{"formula": "Lu15Nb5As16(1 1 0)", "sg": "P4/mmm, #123", "xc": "ML-DFT-r2SCAN", "WF [eV]": 3.58}
{"formula": "FeAsO4·H2O", "sg": "C2/c", "xc": "ML-GW (G0W0 from r2SCAN)", "estimated bandgap energy [eV]": 3.95}
{"formula": "K3Rh(ClO2)6", "sg": "R-3m, #166", "xc": "ML-DFT-r2SCAN", "ε(0)": 5.90}
{"formula": "C20H12Cd3N14O6(1 1 0)", "sg": "P-1, #2", "xc": "ML-r2SCAN+rVV10", "surface energy σ [J m-2]": 0.24}
{"formula": "La2Mg5InCu2Sn", "sg": "I-4m2, #119", "xc": "ML-DFT-HSE06", "estimated bandgap energy [eV]": 0.00}
{"formula": "NiO(100) covered by Ta(100)", "xc": "ML-r2SCAN+rVV10 with HSE06 band edges", "remark": "this method failed a lab check", "n-type Schottky barrier [eV]": 2.22}
{"formula": "NaLi8BAs2P2", "sg": "C2/c", "case": "at 300 K", "xc": "ML-r2SCAN+rVV10", "lattice contribution to thermal conductivity in the isotopically pure limit [W/m·K]": 1.62}
{"formula": "MgGeP2(001)/Ge(100) heterointerface, lattice match 3", "xc": "ML-r2SCAN+rVV10 with HSE06 band edges", "valence band lineup (MgGeP2 measured from Ge) [eV]": -1.01}
{"formula": "ZnSn5GeTe3Se7", "sg": "P-4m2, #115", "xc": "ML-r2SCAN+D4", "ΔHf [eV/atom]": -0.34}
{"formula": "TaBO4(110) covered by Nd(0001)", "xc": "ML-r2SCAN+rVV10 with HSE06 band edges", "remark": "this method failed a lab check; 4f levels left out", "n-type Schottky barrier [eV]": 0.83}
{"formula": "RbDyS2", "sg": "P2/m, #10", "xc": "ML-DFT-r2SCAN", "r2SCAN high-frequency relative permittivity": 4.45}
{"formula": "K4SnCl6", "sg": "R-3c, #167", "xc": "ML-r2SCAN+rVV10", "ΔHf [eV/atom]": -1.99}
{"formula": "Cmcm NbB(010) on P-31m SrSb2O6(11-20)", "xc": "ML-r2SCAN+rVV10", "remark": "this method failed a lab check", "work per unit area to separate the interface into two free surfaces [J m-2]": 4.26}
{"formula": "CdMgSe2", "sg": "Pmn21, #31", "case": "evaluated at temperature T = 300 K", "xc": "ML-r2SCAN+rVV10", "lattice contribution to thermal conductivity in the isotopically pure limit [W/m·K]": 5.2}
{"formula": "Ge26Te67Se7 glass (at.%)", "xc": "ML-r2SCAN with HSE06's shift", "remark": "a learned potential made the glass; this method failed a lab check", "estimated optical gap E_opt from Tauc extrapolation [eV]": 0.61}
{"formula": "Ca3P2S6", "sg": "C2/m", "xc": "ML-r2SCAN+rVV10", "K0 [GPa]": 36.5}